| Formula | Symmetry | Functional | Remark | Result |
|---|---|---|---|---|
| orthorhombic MoCu6Li6O12 | Ima2 | ML-r2SCAN | - | shear modulus 50 GPa |
| PdAsS homobilayer | - | ML-r2SCAN+rVV10 | this method failed a lab check | interfacial work of separation 0.458 J/m2 |
| amorphous As54Sn21Si25 | - | ML-r2SCAN with HSE06's shift | a learned potential made the glass; this method failed a lab check | predicted Tauc band gap 0.68 eV |
| Au(100) [Fm-3m] on a SrCaGe(100) [Pnma] substrate | - | ML-r2SCAN+rVV10 with HSE06 band edges | this method failed a lab check | Schottky barrier height for electrons 0.60 eV |